{"compound": "Cs3BiO (010)", "space_group": "Cm", "method": "ML-RPBE", "adsorption energy of atomic nitrogen at the GGA-RPBE level [eV]": 1.40}
{"compound": "Zr2Pb5Sn3", "space_group": "Cmmm", "system": "(001) surface", "method": "ML-RPBE", "adsorption energy of atomic oxygen at the GGA-RPBE level [eV]": -0.20}